Estimates for ideal, clean interfaces

When α-V3S(100) grown on cubic germanium telluride (100) is calculated with estimated r2SCAN+rVV10 (remark: this method failed a lab check: work of separation), the W_sep is 2.22 J m⁻².

When AlB2-type ThNi2(0001) grown on orthorhombic scandium(III) telluride (001) is calculated with estimated r2SCAN+rVV10 (remark: this method failed a lab check: work of separation), the W_sep is 1.79 J m⁻².

When cubic scandium trialuminide (100) grown on trigonal CaMg2Bi2(0001) is calculated with estimated r2SCAN+rVV10 (remark: this method failed a lab check: work of separation), the W_sep is 1.11 J m⁻².

We ran estimated r2SCAN+rVV10 on Pm-3m TiIr3(110) on P6/mmm TaB2(10-11) and found that its W_sep is 4.34 J m⁻².